Neural-network predictions for real and hypothetical materials (not simulated directly)

amorphous Al50Ti25Ta25 oxide / ML-r2SCAN with HSE06's shift (remark: a learned potential made the glass; this method failed a lab check) / predicted Tauc gap 4.37 eV
BiBeO(PO4) [P21/c] / ML-r²SCAN / predicted band gap 4.47 eV
trigonal MgCu4O5 [P3m1, No. 156] / ML-r2SCANh / predicted band gap 1.35 eV
Nb2Co2InSb [P-1] / ML-r²SCAN / shear modulus 77 GPa
triclinic C12H8O4 [P-1, No. 2], (010) surface, from the bulk band edges / ML-r²SCAN / ionization energy 5.53 eV
orthorhombic NbVP2O10 [Cmcm, No. 63], at T = 300 K / ML-r²SCAN / isotopically pure lattice thermal conductivity 4.9 W/(m K)
hexagonal RbTm(SeO3)2 [P6_3mc, No. 186] / ML-r²SCAN / formation energy -1.94 eV per atom
rhombohedral Ca2WInO6 [R-3, No. 148] / ML-r²SCAN / hole mass 6.6 m_e
MgB2 (10-11) [P6/mmm]/Al6Ge5 (11-20) [R-3c] Schottky contact / ML-r2SCAN+rVV10 with HSE06 band edges (remark: this method failed a lab check) / electron barrier 0.59 eV
MoTe2 monolayer/a-Hf0.7Ge0.3O1.45N0.36 interface / ML-r2SCAN with hybrid band edges (remark: a learned potential made the glass; this method failed a lab check) / electron barrier 1.22 eV
tetragonal palladium(II) sulfide [P4_2/mmc, No. 131], (101) surface / ML-r2SCAN+rVV10 / surface energy 1.01 J/m²
orthorhombic CaLaY6Ag6 [Pbcm, No. 57] / ML-r²SCAN / formation energy -0.25 eV per atom
amorphous Hf63B26Ta7Si4 oxide / ML-r2SCAN+rVV10 (remark: a learned potential made the glass) / density 7.48 g/cm³
amorphous Sb33Se6Ge4S57 / ML-r2SCAN+D3 (remark: a learned potential made the glass) / predicted gap without tail states 1.86 eV
NiAs2/AlN (000-1) / ML-r2SCAN with HSE06 band edges (remark: this method failed a lab check) / electron barrier 3.04 eV
monoclinic MnSnO4 [P2_1/m, No. 11] / ML-r2SCAN+U and HSE06 / static dielectric constant 15.2
orthorhombic TlGaAl2As4 [Pmn2_1, No. 31] / ML-r2SCAN+rVV10 / shear modulus 37.9 GPa
In0.3125Ga0.6875As0.875Sb0.125/AlAs heterojunction, pseudomorphic on GaAs(001) / ML-HSE06 + spin-orbit coupling (remark: this method failed a lab check) / hole barrier from the first layer into the second 0.93 eV
tetragonal BaNd4Os5Si15 [I4, No. 79], (121) surface / ML-r²SCAN / surface energy 1.44 J/m²
Cu2Sn2B2Se5 [R3m] / ML-r²SCAN / electronic permittivity by r2SCAN 10.3
a-CaO–HfO2 (63 mol% CaO, 37 mol% HfO2) / ML-r²SCAN (remark: a learned potential made the glass) / static dielectric constant 15.2
GaN/a-Zr0.7Y0.3O1.85 interface / ML-r2SCAN with hybrid band edges (remark: a learned potential made the glass; this method failed a lab check) / electron barrier 1.40 eV
a-WO3-MgO (molar ratio 82:18) / ML-r²SCAN (remark: a learned potential made the glass) / static dielectric constant 10.0
orthorhombic C20H22O6 [P222_1, No. 17], (010) surface / ML-r2SCAN+rVV10 / ionization energy 5.45 eV
rhombohedral calcium titanium oxide [R-3, No. 148], V_{Ca} migration, ion charge: 2, path: the easiest / ML-r2SCAN on a learned potential's paths / migration barrier 1.02 eV
rhombohedral Ge2P3 [R-3, No. 148] / ML-vdW-DF3-opt2 / formation energy 0.05 eV per atom
CuPd (110) on a Nb2C (0001) substrate / ML-r2SCAN+rVV10 (remark: this method failed a lab check) / work of separation 4.69 J/m²
monoclinic Ba2HoPaS6 [P2_1/c, No. 14] / ML-r²SCAN (remark: without LO-TO splitting) / highest zone-center phonon 377 cm⁻¹
a-HfO2-SiO2-TiO2 (molar ratio 52:35:13) / ML-r2SCAN+rVV10 (remark: a learned potential made the glass) / Young's modulus 106 GPa
CuV2O6 [P-1], (010) surface / ML-r2SCAN+U+rVV10 / ionization energy 8.19 eV
a-In2O3–SnO2–TiO2 (57.5 mol% In2O3, 34.6 mol% SnO2, 7.9 mol% TiO2) / ML-r²SCAN (remark: a learned potential made the glass) / static dielectric constant 16.4
FeCo (110) [Pm-3m]/PbZrO3 (001) [Pbam] Schottky contact / ML-r2SCAN+rVV10 with HSE06 band edges (remark: this method failed a lab check) / electron barrier 0.87 eV